{"compound": "melt-quenched amorphous Hf33Zr4.3Al1.6O30N31.2", "method": "ML-r²SCAN with HSE06's shift", "remark": "a learned potential made the glass; this method failed a lab check", "predicted Tauc gap [eV]": 3.2}
{"compound": "fcc Rh (111)/tetragonal Cu2ZnGeS4 (001) interface", "method": "ML-r²SCAN+rVV10 with HSE06 band edges", "remark": "this method failed a lab check", "Schottky barrier Φn [eV]": 0.7}
{"compound": "AlSb0.875As0.125–AlSb heterointerface on a (110) GaSb substrate", "method": "ML-HSE06+SOC", "remark": "this method failed a lab check", "Ec(AlSb) - Ec(AlAs0.125Sb0.875) [eV]": 0.0}
{"compound": "tetragonal Ba2SnO4 (001)/cubic ScAuSn (100) heterointerface", "method": "ML-r²SCAN+rVV10 with HSE06 band edges", "Ev(Ba2SnO4) - Ev(ScAuSn) [eV]": -3.2}
{"compound": "YTiNi2P2", "space_group": "P63/mmc", "method": "ML-r2SCAN", "shear modulus [GPa]": 88}
{"compound": "Mg3ScN3", "space_group": "Pmma", "method": "ML-r²SCAN, quasi-harmonic to first order", "average linear CTE at 300 K (r2SCAN) [ppm/°C]": 10}
{"compound": "GdBe3N3", "space_group": "P63/mmc", "system": "(10-10) surface", "method": "ML-r2SCAN", "specific surface energy [J/m²]": 1.3}
{"compound": "1L-WSe2/Ag (110) interface", "method": "ML-r²SCAN+rVV10 with HSE06 band edges", "remark": "this method failed a lab check", "Schottky barrier Φn [eV]": 0.5}
{"compound": "trigonal Ta2C (10-10)/cubic BaO (100) interface", "method": "ML-r²SCAN+rVV10 with HSE06 band edges", "remark": "this method failed a lab check", "Schottky barrier Φn [eV]": 0.0}
{"compound": "Cd3SiO5", "space_group": "P4/nmm", "system": "N on O's site", "method": "ML-HSE06", "remark": "further charges may be stable", "(1+/0) level relative to the valence band maximum [eV]": 0.6}
{"compound": "Sm4Re3Ag5 (010) surface", "space_group": "C2", "method": "ML-r2SCAN", "specific surface energy [J/m²]": 1.3}
{"compound": "GaSb (001) contacted by FeGe", "method": "ML-r2SCAN", "γ_int [J/m²]": 1.4}